A fitted model's guesses for possibly hypothetical materials (not simulated directly).

When Pm-3m ScPd3 (110) on top of Pnma LaBO3 (100) is calculated with ML-r2SCAN+rVV10 (remark: this method failed a lab check), the interface separation energy is 1.74 J m⁻².
When P21/c Ba2TiO4 (010) on top of P63/mmc MoTe2 (0001) is calculated with ML-r2SCAN+rVV10 (remark: this method failed a lab check), the interface separation energy is 0.29 J m⁻².
We ran ML-r2SCAN+rVV10 on R-3c Ga2O3(0001) on R-3m RbSmSe2(0001) (remark: this method failed a lab check) and found that its interface separation energy is 0.61 J m⁻².
We ran ML-r2SCAN+rVV10 on Fd-3m LuIr2(110) on Fm-3m LaS(100) (remark: this method failed a lab check) and found that its interface separation energy is 2.54 J m⁻².
When P63/mmc YSF (0001) on top of Fm-3m LaSe (100) is calculated with ML-r2SCAN+rVV10 (remark: this method failed a lab check), the interface separation energy is 1.18 J m⁻².
When Fm-3m Rb2Se (111) on top of P21/c TaON (11-1) is calculated with ML-r2SCAN+rVV10 (remark: this method failed a lab check), the interface separation energy is 0.33 J m⁻².
When R-3m Y2C (0001) on top of P-3m1 Pd3P2S8 (0001) is calculated with ML-r2SCAN+rVV10 (remark: this method failed a lab check), the interface separation energy is 2.81 J m⁻².
We ran ML-r2SCAN+rVV10 on R-3m CuRhO2 (10-14) on top of F-43m ScAuSn (100) (remark: this method failed a lab check) and found that its interface separation energy is 2.64 J m⁻².
When Cmcm ScSi (001) on top of P42/mnm CoF2 (100) is calculated with ML-r2SCAN+rVV10 (remark: this method failed a lab check), the interface separation energy is 1.51 J m⁻².
We ran ML-r2SCAN+rVV10 on R-3m NaTmS2 (10-14) on top of R-3m GaGeTe (0001) (remark: this method failed a lab check) and found that its interface separation energy is 0.29 J m⁻².
We ran ML-r2SCAN+rVV10 on Fm-3m Ag (111) on top of P-6m2 InSe (0001) (remark: this method failed a lab check) and found that its interface separation energy is 0.59 J m⁻².
When Cmc21 WP2 (021) on top of I4122 CdAs2 (100) is calculated with ML-r2SCAN+rVV10 (remark: this method failed a lab check), the interface separation energy is 1.04 J m⁻².
We ran ML-r2SCAN+rVV10 on Fm-3m Ac (111) on top of Fm-3m NiSi2 (111) (remark: this method failed a lab check) and found that its interface separation energy is 2.63 J m⁻².
When Pm-3m AuZn (110) on top of F-43m ZnSe (110) is calculated with ML-r2SCAN+rVV10 (remark: this method failed a lab check), the interface separation energy is 0.87 J m⁻².
We ran ML-r2SCAN+rVV10 on Pm-3m TmAu(110) on F-43m GaAs(111)B, fit 2 (remark: this method failed a lab check) and found that its interface separation energy is 2.11 J m⁻².
When Pm-3n Nb3Pt (110) on top of P42/nmc ZrO2 (100) is calculated with ML-r2SCAN+rVV10 (remark: this method failed a lab check), the interface separation energy is 2.66 J m⁻².